SrPd2F6 in P-31m | ML-r2SCAN+U | Debye temperature from the mean lattice vibrational frequency 439 K